A machine-learned model estimated all of the following values to approximate the stated functional; they are not calculations or measurements. Some random noise has been added.

The ML-estimated DFT (r2SCAN) value of the interfacial dopant segregation energy for substitutional nitrogen on the Si site where lanthanum meets silicon(110) (remark: an idealized interface) is about -3.78 eV.
Method: ML-estimated DFT (r2SCAN); property: interface segregation energy (referenced to the dopant inside the semiconductor, negative if the best interface site attracts it); structure: an interstitial cobalt atom at the interface that silicon(111) forms with Lu3Si5 (remark: an idealized interface); value: about -1.7 eV.
Density functional theory with ML-estimated DFT (r2SCAN) puts the work of separation (relaxed separated slabs minus the joined interface, per unit area, with the impurity on its preferred side) for a film of aluminum(001) on Mg-terminated cubic perovskite-type potassium magnesium fluoride (001) with phosphorus impurities at 1.3e15 cm⁻² at the interface (remark: not checked against measurements) at about 0.40 J/m².
For H on Si's site next to interstitial S in zinc-blende SiGe (F-43m, an ordered alloy), we find the ML-estimated hybrid DFT (HSE06) binding energy Eb (positive if bound) for neutral defects to be 2.8 eV.
